A fitted model's guesses for known or invented materials.

With ML-DFT-HSE06, we obtain for rhombohedral SbMoF₆ (space group R3̄) an estimated band gap of 3.46 eV.
With ML-DD-RSH-CAM with spin-orbit coupling, we obtain for rhombohedral CsMg(AsF₄)₃ (space group R3̄) an estimated band gap of 9.58 eV.
With ML-DFT-HSE06, we obtain for monoclinic Sr₃SbP (space group C2/m) an estimated band gap of 1.24 eV.
With ML-DFT-HSE06, we obtain for orthorhombic MgNi₂Pt₆Au₂₄ (space group Pnnm) an estimated band gap of 0.00 eV.